The neutral point defect Vac(O) in C17H17NO3 (P21/m) (oxygen-rich environment) was studied in ML-r2SCAN meta-GGA, where its ΔEf equals 2.6 eV.
A (10-1)-oriented surface of CaAl2HfO6 (P21/m) was studied in ML-r2SCAN meta-GGA, where its ionization potential (IP) equals 6.0 eV.
Pb3TiO6 (C2/m) was studied in ML-r2SCAN meta-GGA, where its modulus of rigidity equals 52 GPa.
Within ML-r2SCAN+rVV10, RbSnHSe3 (C2/m) is found to have an estimated electronic band gap of 1.5 eV.